Compound	Symmetry	Case	Theory	E_vac − EF [eV]
Zr5C6	C2/m	(131) surface	ML-r²SCAN	3.78
Cu2MoB4	Immm, orthorhombic	(110) facet	ML-r²SCAN	4.95
Ni3CaBaGe2	Pmma, orthorhombic	(001) facet	ML-r²SCAN	2.17
Zn10LaSr	Pmmm, orthorhombic	(111) facet	ML-r²SCAN	3.47
Y5Sc5Ta2Ru3Rh5	F-43m	(100) surface	ML-r²SCAN	3.27
Ni7MgAs2	I4/mmm, tetragonal	(110) facet	ML-r²SCAN	4.40
IrHf2	I4/mcm, tetragonal	(001) facet	ML-r²SCAN	4.17
In4IrCa12	Im-3m, cubic	(110) facet	ML-r²SCAN	2.81
InRh3Si	R-3m, rhombohedral	(10-11) facet	ML-r²SCAN	4.54
TiZrSiN4	P4122, tetragonal	(100) facet	ML-r²SCAN	4.80
MoB4	P63/mmc, hexagonal	(20-21) facet	ML-r²SCAN+rVV10	5.13
Pd4Mo3Cu2Nb6Ta14	P-3m1, trigonal	(0001) facet	ML-r²SCAN	4.17
Mg3Ge2S2	R-3m, rhombohedral	(10-14) facet	ML-r²SCAN+rVV10	3.47
La6Ge3N2	I4/mmm, tetragonal	(103) facet	ML-r²SCAN+rVV10	2.32
Fe9Co15GePd	Pnma, orthorhombic	(011) facet	ML-LDA	4.80
Co10Zn3Zr24Gd2	I4/mmm, tetragonal	(301) facet	ML-r²SCAN	3.70
FeWB2	Amm2, orthorhombic	(100) facet	ML-r²SCAN	4.44
AmOCl	P4/nmm, tetragonal	(211) facet	ML-r²SCAN	4.31
Ga2SrSi2	P-3m1, trigonal	(01-12) facet	ML-r²SCAN	3.71
Cu7Ni5Ge2MoC2	Cmcm, orthorhombic	(100) facet	ML-r²SCAN	4.81
Ni4Fe	R-3m, rhombohedral	(0001) facet	ML-r²SCAN	4.88
ZrRh4Al3	P4/mmm	(101) surface	ML-r²SCAN	4.25
BW2N3	P2/c	(10-1) surface	ML-PBEsol	4.59
Ga5Ag3Ba2	P-4m2, tetragonal	(001) facet	ML-r²SCAN	1.99